crystal, functional, remark, result
Zn0.8125Cd0.0625Mg0.125Te/AlSb on InAs(001), ML-HSE06+SOC, this method failed a lab check, CBO (AlSb relative to Zn0.8125Cd0.0625Mg0.125Te) -0.05 eV
GaP/ZnS0.25Se0.75 interface (substrate: GaP(110)), ML-HSE06+SOC, this method failed a lab check, CBO (ZnS0.25Se0.75 relative to GaP) -0.13 eV
InAs0.125P0.875/In0.6875Ga0.3125As0.375P0.625 on InAs(110), ML-HSE06+SOC, this method failed a lab check, CBO (In0.6875Ga0.3125As0.375P0.625 relative to InAs0.125P0.875) -0.15 eV
Si0.625Ge0.375/Si0.15625Ge0.84375 interface (substrate: Si(001)), ML-HSE06+SOC, this method failed a lab check, CBO (Si0.15625Ge0.84375 relative to Si0.625Ge0.375) 0.19 eV
In0.5Ga0.5P/In0.5625Al0.4375P on Ge(110), ML-HSE06+SOC, this method failed a lab check, CBO (In0.5625Al0.4375P relative to In0.5Ga0.5P) -0.02 eV
In0.5625Al0.4375As0.4375P0.5625/GaAs0.625P0.375 on Ge(110), ML-HSE06+SOC, this method failed a lab check, CBO (GaAs0.625P0.375 relative to In0.5625Al0.4375As0.4375P0.5625) 0.01 eV
GaP0.3125Sb0.6875/AlAs interface (substrate: In0.25Ga0.75As(110)), ML-HSE06+SOC, this method failed a lab check, CBO (AlAs relative to GaP0.3125Sb0.6875) 0.02 eV
In0.25Ga0.75Sb/In0.5Al0.5As0.3125Sb0.6875 on GaP(001), ML-HSE06+SOC, this method failed a lab check, CBO (In0.5Al0.5As0.3125Sb0.6875 relative to In0.25Ga0.75Sb) -0.03 eV
In0.4375Ga0.5625As0.5Sb0.5/Al0.5Ga0.5As0.625Sb0.375 on GaSb(110), ML-HSE06+SOC, this method failed a lab check, CBO (Al0.5Ga0.5As0.625Sb0.375 relative to In0.4375Ga0.5625As0.5Sb0.5) 0.31 eV
GaAs/In0.1875Al0.5625Ga0.25As on InP(001), ML-HSE06+SOC, this method failed a lab check, CBO (In0.1875Al0.5625Ga0.25As relative to GaAs) 0.44 eV
In0.6875Al0.3125P/In0.1875Al0.8125As0.1875Sb0.8125 interface (substrate: InP(110)), ML-HSE06+SOC, this method failed a lab check, CBO (In0.1875Al0.8125As0.1875Sb0.8125 relative to In0.6875Al0.3125P) 0.20 eV
AlAs0.6875Sb0.3125/Al0.75Ga0.25As on GaSb(001), ML-HSE06+SOC, this method failed a lab check, CBO (Al0.75Ga0.25As relative to AlAs0.6875Sb0.3125) -0.11 eV
CdSe/Zn0.0625Cd0.5625Mg0.375S0.375Te0.625 interface (substrate: MgS0.5625Se0.4375(001)), ML-HSE06+SOC, this method failed a lab check, CBO (Zn0.0625Cd0.5625Mg0.375S0.375Te0.625 relative to CdSe) 0.79 eV
Zn0.4375Cd0.5625Se/Cd0.6875Mg0.3125Se interface (substrate: In0.4375Al0.5625As0.5P0.5(001)), ML-HSE06+SOC, this method failed a lab check, CBO (Cd0.6875Mg0.3125Se relative to Zn0.4375Cd0.5625Se) 0.06 eV
In0.375Al0.625P/AlAs0.875Sb0.125 interface (substrate: In0.8125Ga0.1875As(001)), ML-HSE06+SOC, this method failed a lab check, CBO (AlAs0.875Sb0.125 relative to In0.375Al0.625P) 0.12 eV
In0.3125Ga0.6875P/Al0.5Ga0.5As interface (substrate: In0.375Al0.625As(001)), ML-HSE06+SOC, this method failed a lab check, CBO (Al0.5Ga0.5As relative to In0.3125Ga0.6875P) 0.18 eV
In0.8125Ga0.1875As/Al0.625Ga0.375Sb on GaSb(001), ML-HSE06+SOC, this method failed a lab check, CBO (Al0.625Ga0.375Sb relative to In0.8125Ga0.1875As) 1.37 eV
Al0.8125Ga0.1875Sb/In0.25Al0.75As0.25Sb0.75 interface (substrate: InAs(001)), ML-HSE06+SOC, this method failed a lab check, CBO (In0.25Al0.75As0.25Sb0.75 relative to Al0.8125Ga0.1875Sb) -0.01 eV
Al0.0625Ga0.9375As0.5Sb0.5/In0.6875Ga0.3125As interface (substrate: InP(001)), ML-HSE06+SOC, this method failed a lab check, CBO (In0.6875Ga0.3125As relative to Al0.0625Ga0.9375As0.5Sb0.5) -0.63 eV
In0.25Ga0.75As/Al0.3125Ga0.6875As interface (substrate: Ge(110)), ML-HSE06+SOC, this method failed a lab check, CBO (Al0.3125Ga0.6875As relative to In0.25Ga0.75As) 0.43 eV
AlSb/In0.9375Ga0.0625As interface (substrate: GaSb(001)), ML-HSE06+SOC, this method failed a lab check, CBO (In0.9375Ga0.0625As relative to AlSb) -1.41 eV
In0.9375Ga0.0625As0.375P0.625/InAs0.5P0.5 interface (substrate: InAs(001)), ML-HSE06+SOC, this method failed a lab check, CBO (InAs0.5P0.5 relative to In0.9375Ga0.0625As0.375P0.625) -0.04 eV
InAs/In0.8125Al0.1875As interface (substrate: GaAs(001)), ML-HSE06+SOC, this method failed a lab check, CBO (In0.8125Al0.1875As relative to InAs) 0.30 eV
Hg0.125Mg0.875S0.1875Se0.5Te0.3125/AlAs on In0.5625Al0.4375Sb(001), ML-HSE06+SOC, this method failed a lab check, CBO (AlAs relative to Hg0.125Mg0.875S0.1875Se0.5Te0.3125) -0.18 eV
InAs0.5P0.3125Sb0.1875/In0.375Al0.625As0.375Sb0.625 interface (substrate: In0.6875Ga0.3125Sb(001)), ML-HSE06+SOC, this method failed a lab check, CBO (In0.375Al0.625As0.375Sb0.625 relative to InAs0.5P0.3125Sb0.1875) 0.85 eV
In0.5Ga0.5P/In0.1875Al0.6875Ga0.125P on GaP(001), ML-HSE06+SOC, this method failed a lab check, CBO (In0.1875Al0.6875Ga0.125P relative to In0.5Ga0.5P) -0.27 eV
In0.75Al0.25P/In0.4375Ga0.5625As interface (substrate: In0.25Ga0.75As(001)), ML-HSE06+SOC, this method failed a lab check, CBO (In0.4375Ga0.5625As relative to In0.75Al0.25P) -0.59 eV
Zn0.375Cd0.625S0.0625Se0.9375/GaAs0.125Sb0.875 interface (substrate: InP(001)), ML-HSE06+SOC, this method failed a lab check, CBO (GaAs0.125Sb0.875 relative to Zn0.375Cd0.625S0.0625Se0.9375) 0.60 eV
In0.1875Ga0.8125P/Zn0.125Cd0.25Mg0.625Se on GaAs(001), ML-HSE06+SOC, this method failed a lab check, CBO (Zn0.125Cd0.25Mg0.625Se relative to In0.1875Ga0.8125P) -0.14 eV
In0.375Al0.25Ga0.375As0.1875Sb0.8125/In0.625Al0.375As interface (substrate: InAs(001)), ML-HSE06+SOC, this method failed a lab check, CBO (In0.625Al0.375As relative to In0.375Al0.25Ga0.375As0.1875Sb0.8125) -0.41 eV
Hg0.125Zn0.875Se0.9375Te0.0625/Ge interface (substrate: InP(001)), ML-HSE06+SOC, this method failed a lab check, CBO (Ge relative to Hg0.125Zn0.875Se0.9375Te0.0625) -0.20 eV
In0.3125Al0.1875Ga0.5As0.625P0.375/CdSe interface (substrate: InP(001)), ML-HSE06+SOC, this method failed a lab check, CBO (CdSe relative to In0.3125Al0.1875Ga0.5As0.625P0.375) -0.51 eV